Estimated by a model fitted to DFT

{"compound": "film of TiAl(001) [P4/mmm] on ZnSnAs2(110) [I-42d]", "method": "surrogate r2SCAN+rVV10", "remark": "this method failed a lab check: work of separation", "interfacial work of separation [J m⁻²]": 3.17}
{"compound": "film of IrO2(100) [P42/mnm] on HfN(100) [Fm-3m]", "method": "surrogate r2SCAN+rVV10", "interfacial work of separation [J m⁻²]": 4.33}
{"compound": "P21/c MoO2(010) on Fdd2 PtF4(010)", "method": "surrogate r2SCAN+rVV10", "remark": "this method failed a lab check: work of separation", "interfacial work of separation [J m⁻²]": 1.7}
{"compound": "P63/mmc Ti(10-10) on Pm-3m ScPt(110)", "method": "surrogate r2SCAN+rVV10", "interfacial work of separation [J m⁻²]": 3.28}